Predictions of a model fitted to DFT for possibly hypothetical materials

Within ML-DFT (r2SCAN), hexagonal Ba3AsBO3 (P6_3/mmc, hexagonal) is found to have a gap slope with pressure of -20 meV/GPa.
Within ML-DFT (r2SCAN), tetragonal CuZnF4 (I-4, tetragonal) is found to have a gap slope with pressure of -23 meV/GPa.
monoclinic NaBiO2 (P2_1/m, monoclinic) was studied in ML-r2SCAN+rVV10, where its gap slope with pressure equals -39 meV/GPa.
tetragonal ordered Ba0.5Ca0.5In4Sb2O12 (I4/m, tetragonal) was studied in ML-DFT (r2SCAN), where its gap slope with pressure equals 50 meV/GPa.
orthorhombic NaCN (Pnma, orthorhombic) was studied in ML-DFT (r2SCAN), where its gap slope with pressure equals -130 meV/GPa.
Within ML-r2SCAN+U, orthorhombic ordered TiIn1.5Ga0.5NiO6 (Pmn2_1, orthorhombic) is found to have a gap slope with pressure of 4 meV/GPa.
tetragonal Sr2CrWO8 (I-4, tetragonal) was studied in ML-DFT (r2SCAN), where its gap slope with pressure equals 5 meV/GPa.
Within ML-DFT (r2SCAN), rhombohedral KPt2Te3 (R-3m, rhombohedral) is found to have a gap slope with pressure of -92 meV/GPa.
tetragonal Cu2MgGeTe4 (I-42m, tetragonal) was studied in ML-r2SCAN+rVV10, where its gap slope with pressure equals 28 meV/GPa.
Within ML-r2SCAN+U, triclinic Na3TaFe2SbO9 (P-1, triclinic) is found to have a gap slope with pressure of -6 meV/GPa.
Within ML-r2SCAN+rVV10, orthorhombic Li10H10ZnClN4O4S (P2_12_12, orthorhombic) is found to have a gap slope with pressure of 90 meV/GPa.
Within ML-DFT (r2SCAN), Th11Nb4O24 (I41/a) is found to have a gap slope with pressure of -8 meV/GPa.
Within ML-DFT (r2SCAN), trigonal AlBiTe2PdO10 (P-31c, trigonal) is found to have a gap slope with pressure of 2 meV/GPa.
Within ML-DFT (r2SCAN), cubic Ca3Zn3Sb4 (I-43d, cubic) is found to have a gap slope with pressure of -18 meV/GPa.
Within ML-r2SCAN+U, monoclinic Na2NiMnO4 (P2/m, monoclinic) is found to have a gap slope with pressure of 7 meV/GPa.
Within ML-DFT (r2SCAN), orthorhombic Ba2GeS3F2 (Pnma, orthorhombic) is found to have a gap slope with pressure of -1 meV/GPa.
Within ML-DFT (r2SCAN), monoclinic Sr2Ge4O9F2 (C2/m, monoclinic) is found to have a gap slope with pressure of 57 meV/GPa.
trigonal TlSbO3 (P-31c, trigonal) was studied in ML-DFT (r2SCAN), where its gap slope with pressure equals -183 meV/GPa.
Within ML-DFT (r2SCAN), tetragonal Ga2CO (I-42d, tetragonal) is found to have a gap slope with pressure of 43 meV/GPa.
Within ML-r2SCAN+U, CaMoFeO5 (C2/c) is found to have a gap slope with pressure of -11 meV/GPa.
triclinic Al12Mo5O17 (P-1, triclinic) was studied in ML-r2SCAN+U, where its gap slope with pressure equals 4 meV/GPa.
Within ML-DFT (r2SCAN), monoclinic Nd2YReO7 (C2/m, monoclinic) (remark: 4f levels left out) is found to have a gap slope with pressure of -2 meV/GPa.
Within ML-r2SCAN+U, monoclinic TlCoGaF6 (C2, monoclinic) is found to have a gap slope with pressure of -20 meV/GPa.
Within ML-r2SCAN+rVV10, monoclinic MgTeS2 (Pm, monoclinic) is found to have a gap slope with pressure of -54 meV/GPa.